Predictions of a model fitted to DFT for materials that may not exist (not calculations).

tetragonal BeSiN2 (beryllium silicon nitride) [No. 122], substitutional Zn on the N site | ML-HSE06 (remark: further charges may be stable) | (0/-) acceptor level above the valence band: 4.11 eV
monoclinic Al2CaSiO6 [No. 14] | ML-r2SCAN | electron band mass: 0.46 m₀
tetragonal InNb4Ge3O15 [No. 109] | ML-r2SCAN | direction-averaged phonon thermal conductivity of the isotopically pure crystal at room temperature from the Boltzmann transport equation with r2SCAN: 3.4 W/(m·K)
amorphous Pr0.9Hf0.1O1.55 on SiGe | ML-r2SCAN with hybrid band edges (remark: a learned potential made the glass; this method failed a lab check; 4f levels left out) | conduction band discontinuity ΔEc (positive if higher in Pr0.9Hf0.1O1.55): 2.08 eV
tetragonal InCdCsP2 [No. 119], (001) slab | ML-r2SCAN+rVV10 | ionization potential: 1.72 eV
rhombohedral TiPd2Y [No. 160] | ML-r2SCAN | ωp: 3.26 eV
a-Ge–Si–As–Sb (8 at.% Ge, 26 at.% Si, 25 at.% As and 41 at.% Sb) | ML-r2SCAN with HSE06's shift (remark: a learned potential made the glass; this method failed a lab check) | estimated E_Tauc: 0.45 eV
a-ZrO2/ZrRe interface | ML-r2SCAN (remark: a learned potential made the glass; this method failed a lab check) | effective work function: 3.70 eV
hexagonal Mo2Hf3Si3 [No. 193], (10-12) slab | ML-r2SCAN | work function: 4.15 eV
Er3Pd2Sn3 [P-62m], (20-21) surface | ML-r2SCAN | surface energy γ: 1.12 J m⁻²
monoclinic Mo2SnO8 [No. 12] | ML-r2SCAN | hole effective mass mh*: 3.9 m₀
hexagonal Al3C4 [No. 194] | ML-r2SCAN | room-temperature resistivity: 19.3 uOhm cm
Pb(001)/LaAlO3(10−14) (rhombohedral perovskite type) | ML-r2SCAN+rVV10 (remark: this method failed a lab check) | work of separation W_sep: 0.49 J m⁻²
amorphous Ta77Mo23 oxide | ML-r2SCAN (remark: a learned potential made the glass) | static dielectric constant ε0: 18.7
Y3In5O12 [Ia-3d] | ML-r2SCAN, without spin-orbit coupling, over all directions | electron band mass: 0.32 m₀
amorphous boron hafnium oxide (Hf/(B+Hf) = 0.48) | ML-r2SCAN+rVV10 (remark: a learned potential made the glass) | density (d): 6.04 g/cm³
Cu2WS4(001) on CaTiO3(001) | ML-r2SCAN+rVV10 (remark: this method failed a lab check) | work of separation W_sep: 0.36 J m⁻²
monoclinic Sr5Ge2N6 [No. 15] | ML-r2SCAN | direction-averaged phonon thermal conductivity of the isotopically pure crystal at room temperature from the Boltzmann transport equation with r2SCAN: 1.22 W/(m·K)
Mg2H7FeO8As [P21/c] | ML-r2SCAN+U+rVV10 | electron band mass: 0.47 m₀
a-SiO2/crystalline NiPt interface | ML-r2SCAN (remark: a learned potential made the glass) | work of adhesion Wad for rigid separation: 0.51 J m⁻²
NiGaS2 [P-4m2] | ML-HSE06 | estimated band gap: 1.16 eV
hexagonal Ba5Ga5Si5As6Pt9 [No. 194] | ML-r2SCAN | modulus of rigidity (G): 41.8 GPa
orthorhombic Sr3SiO [No. 62], neutral missing Sr atom, Sr-rich | ML-r2SCAN | formation energy: 1.93 eV
orthorhombic CrFeBa2O5 [No. 26], (110) slab | an ML model of the study of adsorption in HSE06+D4 (starting from r2SCAN's structures) | hydrogen adsorption energy E_ads at the HSE06-D4 level: -0.90 eV